Surrogate-model predictions

ML-estimated HSE06 run on α-quartz SiO2, Hf at a site normally held by Si adjacent to B on the Si sublattice (remark: shallow levels aren't counted) finished: +1/0 level below the conduction band minimum = 7.45 eV
ML-estimated HSE06 run on 4H-SiC, V_Si defect and the P-on-C substitution side by side (remark: shallow levels aren't counted) finished: ε(+1/0) measured down from the conduction band edge = 2.69 eV
estimated HSE06 run on crystalline InGaZnO4, with Ga and Zn ordered in rows, sulfur on the oxygen site paired with a missing oxygen atom (remark: shallow levels aren't counted) finished: ε(+4/+2) measured down from the conduction band edge = 2.35 eV